ScNi on AlGaN2(0001) by ML-r2SCAN → interface energy -0.57 J/m²
CrSi2(10-10) [P6222] grown on K3AuO(110) [Pm-3m], fit 2 by ML-r²SCAN+rVV10 with HSE06 band edges → valence offset (film less substrate) 1.08 eV
CaPd3Bi(110) slab in Imma, no. 74 by ML-RPBE → adsorption energy of H by RPBE -0.33 eV
PuO2 in Fdd2, no. 43 by ML-r2SCAN → mean electron mass 8.0 m_e
BaSrS2 in Amm2 by ML-HSE06 → predicted band gap 3.05 eV
graphite contact to monolayer BiOBr by ML-r²SCAN+rVV10 → unrelaxed work of separation 0.26 J/m²
RhMo2O6 in P42/mnm, (101) surface by ML-r2SCAN → work function 5.34 eV
BaC2Te in Cmcm, no. 63 by ML-HSE06 → predicted band gap 0.54 eV
2L-GeO2 by ML-r²SCAN+rVV10 (remark: this method failed a lab check) → work of separation 0.398 J/m²
Ir(100) contact to monolayer α-In2Se3 (tetrahedral In down) by ML-r²SCAN+rVV10 → unrelaxed work of separation 2.89 J/m²
Y2Pd4NaAs3 in P-4m2 by ML-r2SCAN → predicted band gap 0.00 eV
V2Ge8Te7Pt7S4 in Pca21, no. 29, F(Te), in the growth that favours it most by ML-r²SCAN with HSE06 band edges (remark: further charges may be stable) → formation energy with Fermi level in mid gap 2.01 eV
ScGe3(10-11) slab in P63/mmc, no. 194 by ML-r2SCAN → work function 4.45 eV
Li2CaBr4 in Cmmm, no. 65, Al(Li) by ML-r²SCAN with HSE06 band edges (remark: further charges may be stable) → transition level above valence band (+1/0) 3.67 eV
GeSe in Pnma, (301) surface by ML-r²SCAN+rVV10 → surface energy 0.35 J/m2
NiPt5Au2 in I4/mmm by ML-r2SCAN → plasma frequency 4.77 eV
amorphous Al49Mg40Si11 oxide by ML-r2SCAN (remark: a learned potential made the glass) → static dielectric constant 8.4
amorphous SiO2/HfO2 with an oxide layer of 75% Li and 25% Ta by ML-r2SCAN (remark: a learned potential made the glass; this method failed a lab check; the HfO2 is largely crystalline) → threshold shift -0.818 V
Rb2Cr2Mo2O13 in P-1, no. 2 by ML-r2SCAN → mean electron mass 21.7 m_e
a-Al0.61Si0.39O1.15N0.36 by an ML model of a learned potential → density 2.80 g/cm³
interface between TiSi and a-ZrO2, with 7 O/nm² at the interface by ML-r2SCAN (remark: a learned potential made the glass; this method failed a lab check) → effective work function 3.89 eV
Mg4Fe3Rh2O12 in P4mm, no. 99 by ML-r2SCAN → energy of formation -1.96 eV/atom
La4Te6S9O9 in C2/m, no. 12, F(O) by ML-HSE06 (remark: further charges may be stable) → transition level above valence band (+1/0) 1.56 eV
Mg2Ge(111) [Fm-3m] grown on Al2O3(0001) [R-3c] by ML-r²SCAN+rVV10 with HSE06 band edges → valence offset (film less substrate) 4.87 eV
LiCu2US4 in P2/m, no. 10 by ML-r2SCAN → hole mass 1.18 m_e
a-SiO2–MgO–Al2O3 (75.3 mol% SiO2, 21.6 mol% MgO, 3.1 mol% Al2O3) by an ML model of a learned potential → density 2.35 g/cm³
BaGe0.5Hf0.5O3/LaLu0.5Sc0.5O3 heterojunction, coherently strained to (001)-oriented Ba0.5Pb0.5Sn0.5Ti0.5O3 by an ML model of a dielectric-dependent hybrid with spin–orbit coupling (remark: this method failed a lab check) → electron barrier from the first layer into the second 0.58 eV
GaP0.6875As0.3125/Al0.375Ga0.625As0.75P0.25 heterojunction, coherently strained to (001)-oriented GaP0.6875Sb0.3125 by ML-HSE06 with spin–orbit coupling (remark: this method failed a lab check) → hole barrier from the first layer into the second 0.11 eV
Sr12Ca3Mg in P4/mmm, no. 123 by ML-r2SCAN → plasma frequency 2.33 eV
Ge3PtN2O5 in P-1, (1-11) surface, from the bulk band edges by ML-HSE06 → ionization energy 7.41 eV
La6Si2AsTe3 in C2/m, As and La on each other's sites, charge: 0 by ML-r²SCAN+rVV10 → energy to exchange two nearby atoms 7.59 eV
amorphous Ge32Se48S20 by ML-r²SCAN+rVV10 (remark: a learned potential made the glass) → Young's modulus 15.0 GPa